Estimates, from a fitted model

For each compound: ML-estimated Debye temperature [K]; ML-estimated highest phonon frequency [cm⁻¹]
MgSbPt2 | 200, 245
Ba2Ru3Ge5 | 280, 278
Ba0.2Ge0.8Se0.51Te0.49 | 190, 217
Re0.93Cr0.07 | 390, 190
CuTa2Ba3O9 | 370, 814
Ni16Lu6Si7 | 360, 380
Ta2.85P0.15C2 | 460, 708
Pd3Pb2Mg2 | 200, 246
AsIrSe | 350, 300
Co0.9Re0.1As | 390, 326
NiPdTl2 | 210, 200
CuGe | 330, 251
MnFeF4 | 410, 509
Re0.68Ti0.32 | 320, 300
CrPO | 490, 639
Ba0.5Mn2.5Sb2 | 230, 212